Within ML-r2SCAN, a (105)-oriented ScPd₂ surface [No. 139] is found to have a WF of 3.91 eV.